Estimated by a model fitted to DFT

PdTe(10-10) [P6_3/mmc]/Mo2N(001) [I4_1/amd] interface by surrogate r2SCAN+rVV10 -> work of separation per unit area 2.02 J m⁻²
Ag3Sn(100) [Pmmn]/BaAg2(011) [Imma] interface by surrogate r2SCAN+rVV10 -> work of separation per unit area 1.31 J m⁻²
Ir3Si(001) [I4/mcm]/RuGe(100) [P2_13] interface by surrogate r2SCAN+rVV10 (remark: this method failed a lab check: work of separation) -> work of separation per unit area 4.01 J m⁻²
Cmcm V2B3(010) on Pm-3n Nb3Sn(110) by surrogate r2SCAN+rVV10 -> work of separation per unit area 5.12 J m⁻²